| Formula | Symmetry | Case | Method | Result |
|---|---|---|---|---|
| YMnGeO5 | Immm | (011) surface | ML-RPBE | adsorption energy of H by RPBE -0.5 eV |
| FePdIr | P4mm | (001) surface | ML-RPBE | adsorption energy of O by RPBE 1.2 eV |
| Ru₃TbB₂ | P6/mmm | (213̄0) face | ML-RPBE | adsorption energy of H by RPBE -0.8 eV |
| OsGa2 | Pmmn | (110) surface | ML-DFT (r2SCAN) | adsorption energy of CH3 by r2SCAN 0.4 eV |